Surrogate-model predictions

monoclinic ZrO2 [P21/c], C on Zr's site next to Zn on Zr's site by ML-estimated hybrid DFT (HSE06) (remark: shallow levels aren't counted) → ε(+2/+1) − E_v 0.45 eV
m-HfO2, Ca–Li defect pair (Ca_Hf–Li_Hf) by ML-predicted hybrid DFT (HSE06) (remark: shallow levels aren't counted) → ε(-1/-2) − E_v 1.58 eV
diamond cubic Si, complex of the K interstitial and the vanadium interstitial by ML-predicted hybrid DFT (HSE06) (remark: shallow levels aren't counted) → ε(+2/+1) − E_v 0.6 eV
4H-SiC [#186], F–Sb defect pair (F_C–Sb_C) by surrogate hybrid DFT (HSE06) (remark: shallow levels aren't counted) → ε(+1/0) − E_v 2.49 eV
alpha-quartz SiO2, N–O defect pair (N_O–O_i) by surrogate hybrid DFT (HSE06) (remark: shallow levels aren't counted) → ε(-1/-3) − E_v 6.1 eV
C [Fd-3m], Si on C's site next to interstitial C by ML-hybrid DFT (HSE06) (remark: shallow levels aren't counted) → acceptor ionization energy (0/-1) 3.33 eV
InGaZnO4 [#10], Na–Sn defect pair (Na_In–Sn_Ga), ordered alloy structure by surrogate hybrid DFT (HSE06) (remark: shallow levels aren't counted) → acceptor ionization energy (0/-1) 0.62 eV
wurtzite GaN [#186], vacancy–Cu defect pair (Vac_Ga–Cu_i) by estimated hybrid DFT (HSE06) (remark: shallow levels aren't counted) → ε(+2/+1) − E_v 0.03 eV
θ-Al2O3 [C2/m], Lu on Al's site next to Mg on Al's site by ML-hybrid DFT (HSE06) (remark: shallow levels aren't counted) → acceptor ionization energy (0/-1) 0.88 eV
BN [#216], Nb–Sc defect pair (Nb_B–Sc_B) by ML-estimated hybrid DFT (HSE06) (remark: shallow levels aren't counted) → acceptor ionization energy (0/-1) 5.15 eV
β-Ga2O3 [#12], Ba–Co defect pair (Ba_Ga–Co_i) by surrogate hybrid DFT (HSE06) (remark: shallow levels aren't counted) → ε(+1/0) − E_v 2.95 eV